{"compound": "Si0.96875Sn0.03125/Ge0.9375Sn0.0625 on In0.0625Al0.9375P(001)", "method": "ML-HSE06+SOC", "remark": "this method failed a lab check", "barrier height for holes going from Si₀.₉₆₈₇₅Sn₀.₀₃₁₂₅ to Ge₀.₉₃₇₅Sn₀.₀₆₂₅ [eV]": -1.05}
{"compound": "Nb₃Ir on ZnSe(001)", "method": "ML-r2SCAN with HSE06 band edges", "remark": "this method failed a lab check", "electron injection barrier [eV]": 1.23}
{"compound": "orthorhombic C₄H₁₁NO₄", "space_group": "Pca2₁", "method": "ML-r2SCAN+rVV10", "G [GPa]": 7.8}
{"compound": "monoclinic Sr₆MnAl₁₄Pd₆", "space_group": "Pm", "system": "(111̄) slab", "method": "ML-r²SCAN", "E_surf [J m⁻²]": 1.00}